# Predictions of a model fitted to DFT for known or invented materials (not first-principles results)

According to ML-r2SCAN+rVV10, 4H SiC(11-20) on R-3m Ge4As2Te7(0001) (remark: this method failed a lab check) has a work of separation (WoS) of 0.67 J/m2. At the ML-r2SCAN+rVV10 level, orthorhombic CuTe (001)/cubic GaN (110) (remark: this method failed a lab check) shows a work of separation (WoS) of 0.42 J/m2.